Approximate values from a learned model for real and hypothetical materials (not simulated directly).

- Hf₂Li₂O₉Ti₂ (#165): ML-r2SCAN effective mass of holes 3.2 m_e
- CoKO₂ (#166): ML-r²SCAN+U effective mass of holes 4 m_e
- ordered Rb₂.₅Na₂.₅Tl₂Ag₃Br₆F₄ (#23): ML-r²SCAN+rVV10 effective mass of holes 1.4 m_e
- Al₂O₆SnZn (#1): ML-r²SCAN+rVV10 effective mass of holes 3.2 m_e
- AgCd2AlSe4 (I-42m): ML-r²SCAN+rVV10, averaged at 300 K avg. m_h* 1.0 m_e
- indium(II) sulfide (#140): ML-r2SCAN effective mass of holes 0.4 m_e
- NaCaMnO4 (Cmcm): ML-r²SCAN+U effective mass of holes 4 m_e
- ZnBaF4 (P4mm): ML-r²SCAN+U effective mass of holes 2.7 m_e
- BaO₆PdSrTi (#216): ML-r2SCAN effective mass of holes 2.6 m_e
- Cs₄P₆S₁₈Th₂ (#2): ML-r²SCAN+rVV10 effective mass of holes 4 m_e
- CoCrF₆Na (#163): ML-r²SCAN+U effective mass of holes 34 m_e
- ordered SrI₀.₅Cl₁.₅ (#8): ML-r²SCAN+rVV10 effective mass of holes 2.1 m_e